Predictions of a model fitted to DFT for known or invented materials

| compound | space group | functional | estimated band gap [eV] |
|---|---|---|---|
| Ca₁₆Mg₄PoS₁₉ | R3̄, no. 148 | ML-r²SCAN | 2.1 |